* magnesium zinc tin germanide MgZn3Sn3Ge2 [P3]: ML-DFT (r2SCAN) rms band velocity at the Fermi level 7.50 ×10⁵ m/s